Output of a DFT surrogate for materials that may not exist (not calculations):

formula	theory	result
Fm-3m ThO2(111) on Fm-3m CaTe(100)	ML-r2SCAN+rVV10 with HSE06 band edges	valence band offset of ThO2 with respect to CaTe -2.9 eV
Sc2Zr2O7(110) [Fd-3m] with a c-BN(110) overlayer	ML-r2SCAN+rVV10 with HSE06 band edges	valence band offset of BN with respect to Sc2Zr2O7 0.6 eV
tetragonal SnO2(110) with a tetragonal AgIn5Se8(001) overlayer, coincidence cell 2	ML-r2SCAN+rVV10 with HSE06 band edges	valence band offset of AgIn5Se8 with respect to SnO2 2.8 eV
tetragonal CaHCl(001) with a cubic KMgF3(110) overlayer	ML-r2SCAN+rVV10 with HSE06 band edges	valence band offset of KMgF3 with respect to CaHCl -3.8 eV
F-43m ScNiSb(110) on P213 ZrOS(110)	ML-r2SCAN+rVV10 with HSE06 band edges	valence band offset of ScNiSb with respect to ZrOS 2.6 eV
Pa-3 SrN2O6(100) on Fm-3m CaS(100), fit 2	ML-r2SCAN+rVV10 with HSE06 band edges	valence band offset of SrN2O6 with respect to CaS -4.1 eV
P63/mmc WSe2(0001) on P43212 Cu2S(100)	ML-r2SCAN+rVV10 with HSE06 band edges	valence band offset of WSe2 with respect to Cu2S 0.1 eV
cubic YNiBi(100) with a trigonal SiO2(10-10) overlayer	ML-r2SCAN+rVV10 with HSE06 band edges	valence band offset of SiO2 with respect to YNiBi -4.9 eV
F-43m TiPtGe(100) on I-42d CuInS2(101)	ML-r2SCAN+rVV10 with HSE06 band edges	valence band offset of TiPtGe with respect to CuInS2 0.4 eV
trigonal HfS2(0001) with a cubic GeTe(100) overlayer	ML-r2SCAN+rVV10 with HSE06 band edges	valence band offset of GeTe with respect to HfS2 1.8 eV
β-YSF(0001) with an orthorhombic RuP2(010) overlayer	ML-r2SCAN+rVV10 with HSE06 band edges	valence band offset of RuP2 with respect to YSF 1.2 eV
cubic Si(110) with a rhombohedral Sb2Te3(0001) overlayer, coincidence cell 2	ML-r2SCAN+rVV10 with HSE06 band edges	valence band offset of Sb2Te3 with respect to Si 0.4 eV